Machine-learning estimates, not calculations

litharge-type SnO, N at an interstitial site as a nearest neighbour of an interstitial Cu atom / ML-estimated HSE06 (remark: shallow levels aren't counted) / +2/0 level below the conduction band minimum 0.59 eV